Machine-learning estimates, not calculations

Compound  Functional  Remark  Interfacial work of separation [J/m²]
Mo3B2(110) grown on HfSi2(001)  surrogate r²SCAN+rVV10  -  4.43
YPt3(111) grown on CrCl3(0001)  surrogate r²SCAN+rVV10  this method failed a lab check: work of separation  0.56
P-6m2 MoP(10-10) on Pnma LaScO3(001)  surrogate r²SCAN+rVV10  this method failed a lab check: work of separation  1.36
α-W(110) grown on Ti3O(0001)  surrogate r²SCAN+rVV10  -  5.94
K2SO4(001) grown on BP(100)  surrogate r²SCAN+rVV10  -  0.26
Ni3P(100) grown on Ag(100)  surrogate r²SCAN+rVV10  -  2.28
Fd-3m LiGa(110) on Fd-3m La2Zr2O7(110)  surrogate r²SCAN+rVV10  this method failed a lab check: work of separation  0.8
TiN(100) grown on HgCdTe2(001) [zincblende (100)]  surrogate r²SCAN+rVV10  this method failed a lab check: work of separation  0.65